Surrogate-model predictions

Compound	Method	Ideal work of separation [J/m2]
cubic GaAs(110)/hexagonal Al$_{5}$C$_{3}$N(0001) stack	ML-predicted r2SCAN+rVV10	0.42